Estimates for ideal, clean interfaces

Within ML-r²SCAN+rVV10, antifluorite Ir₂P(100)/tetragonal MoO₂(100) is found to have a work of separation of 2.16 J/m².